These calculated values have been blurred a little, so none is exact

| crystal | space group | case | theory | result |
|---|---|---|---|---|
| Si | Fd-3m | vacancy-mediated N diffusion, diamond-cubic, on Si's site, paired with a vacancy of Si, charge -1, unpaired electrons: 2 | approximate r2SCAN | migration barrier (in all three dimensions) 3.24 eV |
| monoclinic HfO2 | P21/c | nearest-neighbor pair of a vacant oxygen site and an In_Hf substitution | approximate HSE06 | transition level above valence band (-2/-3) 5.51 eV |